A fitted model's guesses for materials that may not exist.

| crystal | space group | system | method | remark | result |
|---|---|---|---|---|---|
| (11-20) hexagonal Co3 Cu2 Si3 surface | P6$_3$/mcm | - | an ML model of the study of adsorption in HSE06 (starting from r2SCAN+rVV10's structures) | - | H adsorption energy (HSE06) -0.59 eV |
| tetragonal O5 Sc1 Y1 Zr1 | P4mm | - | ML-r²SCAN | - | low-frequency dielectric constant 15.3 |
| (331) cubic Al1 Co2 La1 surface | Fm-3m | - | ML-r²SCAN | - | surface formation energy 0.68 J/m2 |
| (332) tetragonal Al5 W4 surface | I4/mmm | - | ML-r²SCAN | - | work function Φ 4.43 eV |
| orthorhombic Au4 In4 Rh2 Tm13 | Pmmn | - | ML-HSE | 4f levels left out | predicted electronic band gap 0.00 eV |
| amorphous SiO2/HfO2 with an oxide layer of 75% Y and 25% Dy | - | - | ML-r²SCAN | a learned potential made the glass; this method failed a lab check; the HfO2 is largely crystalline | V$_{th}$ shift -0.390 V |
| triclinic ordered Mg$_{2.875}$Hg$_{0.125}$N$_2$ | P1 | - | ML-r²SCAN | - | formation energy from the elements -0.78 eV/atom |
| YSi2 | Cmcm | - | ML-r²SCAN | - | free-carrier plasma frequency 5.15 eV |
| C2/c SrAl$_4$O$_7$(110)/Pm-3m BaSnO$_3$(110) interface | - | - | ML-r2SCAN+rVV10 with HSE06 band edges | - | VBO (SrAl$_4$O$_7$ relative to BaSnO$_3$) 0.09 eV |
| I-doped Cu at 750 K | - | - | ML-r²SCAN | - | Gibbs free energy of grain boundary segregation -1.27 eV |
| (010) orthorhombic N1 Ta3 surface | Cmc2$_1$ | - | ML-r²SCAN | - | surface formation energy 2.75 J/m2 |
| BeCr gate on amorphous ZrO$_2$ | - | - | ML-r²SCAN | a learned potential made the glass | unrelaxed interfacial separation energy per unit area 3.10 J/m2 |
| film of F-43m NiMnSb(111) on Fm-3m MgS(100) | - | - | ML-r2SCAN+rVV10 | this method failed a lab check | work of separation 1.12 J/m2 |
| monoclinic C$_8$H$_7$O$_2$RbTe | P2$_1$/c | - | ML-r2SCAN+rVV10 | - | predicted electronic band gap 2.16 eV |
| hexagonal Cl4 Mo1 Ni2 Se4 W1 | P-6m2 | - | ML-r2SCAN+rVV10 | - | average electron effective mass 1.08 m_e |
| cubic ordered CdTe$_{0.25}$Se$_{0.75}$ | P-43m | Te on the Cd site | ML-DD-RSH-CAM | further charges may be stable | (-/0) CTL above the VBM 1.80 eV |
| monoclinic Co2 Sc3 Te10 Y9 | C2/m | - | ML-r2SCAN+rVV10 | - | shear modulus of elasticity 36.7 GPa |
| AlSb–CdMgSe (50% Cd) heterointerface (substrate: InP(001)) | - | - | ML-HSE06 with spin–orbit coupling | this method failed a lab check | VBO (AlSb relative to Cd$_{0.5}$Mg$_{0.5}$Se) 1.82 eV |
| β-Al$_{1.25}$In$_{0.5}$Ga$_{0.25}$O$_3$–β-Ga$_2$O$_3$ heterointerface (substrate: β-AlIn$_{0.25}$Ga$_{0.75}$O$_3$(001)) | - | - | an ML model of a dielectric-dependent hybrid with spin–orbit coupling | this method failed a lab check | VBO (β-Al$_{1.25}$In$_{0.5}$Ga$_{0.25}$O$_3$ relative to β-Ga$_2$O$_3$) -0.08 eV |
| orthorhombic C2 Fe3 O6 | Pnnm | calculated at 300 K | ML-r2SCAN+U | - | phonon thermal conductivity of the isotopically pure crystal 4.1 W/(m·K) |
| (0001) rhombohedral Ba3 O9 Y4 surface | R32 | from the bulk band edges | ML-HSE | - | ionisation energy 2.64 eV |
| cubic Ta | Im-3m | dilute Se impurity | ML-r²SCAN | - | heat of solution ΔH$_{sol}$ from the pure element 0.08 eV |
| amorphous Se59Ti41 oxynitride with 33% N | - | - | ML-r²SCAN | a learned potential made the glass | ΔE$_{form}$ -1.58 eV/atom |
| Cd$_{0.0625}$Mg$_{0.9375}$Se$_{0.5}$Te$_{0.5}$–AlGaSb (68.75% Al) heterointerface (substrate: InP(001)) | - | - | ML-HSE06 with spin–orbit coupling | this method failed a lab check | CBO (Al$_{0.6875}$Ga$_{0.3125}$Sb relative to Cd$_{0.0625}$Mg$_{0.9375}$Se$_{0.5}$Te$_{0.5}$) -0.05 eV |